Every entry in this file is a machine-learned estimate of what the listed functional would return, not a calculated or measured result. Some random noise has been added.

For Sb at a site normally held by Zn paired with a single Nb interstitial at nearest-neighbour distance in zinc-blende ZnSe, ML-HSE06 gives the defect-pair binding energy (all species neutral, positive for attraction) as 2.25 eV.
Our ML-HSE06 estimate of the association energy (energy released on pairing, with all species neutral) for the nearest-neighbour configuration of a single Si atom replacing Al and the Mo interstitial in θ-Al2O3 is 0.94 eV.
In the ML-r2SCAN+rVV10 description of Sb(0001) on fluorite-type CoSi2(110) with H at a coverage of 0.71 ML between them (remark: this method has passed no lab check, and failed one on pairs that react), the work of adhesion (energy per area to part the interface into relaxed surfaces, leaving the impurity where the energy is lower) is about 1.3 J/m².
If you need the segregation energy (best interface site versus semiconductor bulk, negative values favour pile-up) for the LaGe/Si(001) heterointerface hosting a single Au interstitial (remark: an idealized interface), ML-r2SCAN gives -2.6 eV.
For W substituting for Ge directly beside substitutional Be on the Si site in SiGe, ordered as zinc blende (the real alloy is random), the ML-HSE06 binding energy (separated minus paired, all defects neutral) is 0.3 eV.
